ML estimates for possibly hypothetical materials:

At the ML-r2SCAN+U level, CoGa2F9 in C2/m, #12 shows an elastic constant (C66) of 46.1 GPa.

At the ML-r2SCAN meta-GGA level, V4Zn2Ga7Fe in I4122 shows an elastic constant (C66) of 91.6 GPa.

According to ML-r2SCAN meta-GGA, AgMg(CO3)2 in P-1, #2 has an elastic constant (C66) of 57.2 GPa.

At the ML-r2SCAN meta-GGA level, HfTi2Fe2CuRh3 in P4/mmm, #123 shows an elastic constant (C66) of 83.9 GPa.

At the ML-r2SCAN+rVV10 level, Li6Sc2In4Ge3O18 in Cc, #9 shows an elastic constant (C66) of 55.0 GPa.

According to ML-r2SCAN meta-GGA, Sr11Ca2Ga12Cu3Pd6 in P21/m has an elastic constant (C66) of 23.0 GPa.

At the ML-r2SCAN meta-GGA level, TiSnSi2O7 in C2 shows an elastic constant (C66) of 48.8 GPa.

According to ML-r2SCAN meta-GGA, ZrGaNi10As2 in P4/mmm, #123 has an elastic constant (C66) of 91.7 GPa.